{"formula": "Ca₄Hf₃O₁₂Ti", "sg": "I4mm, tetragonal", "xc": "ML-r2SCAN+rVV10 shifted to the HSE06 gap", "birefringence Δn at long wavelengths": 0.0177}
{"formula": "CaMgSeTe", "sg": "C2/m, monoclinic", "xc": "ML-r2SCAN+rVV10 shifted to the HSE06 gap", "birefringence Δn at long wavelengths": 0.0203}